Rough figures, taken from calculations and perturbed at random

polar orthorhombic HfO$_2$ (Pca2$_1$), La$_{\mathrm{Hf}}$–Zr$_{\mathrm{Hf}}$ pair
functional: approximate HSE06
binding energy of the complex ((La$_{\mathrm{Hf}}$–Zr$_{\mathrm{Hf}}$)$^{×}$ from La$_{\mathrm{Hf}}^{×}$ + Zr$_{\mathrm{Hf}}^{×}$, energy cost of separating the pair): 0.16 eV